Estimated by a model fitted to DFT

1. strontium metatantalate (100) covered by BaAg2(011): ML-r²SCAN+rVV10 (remark: this method failed a lab check: work of separation) work of interfacial separation 1.2 J/m^2
2. digallium pentatelluride (121) covered by silver aluminum selenide (101): ML-r²SCAN+rVV10 work of interfacial separation 0.5 J/m^2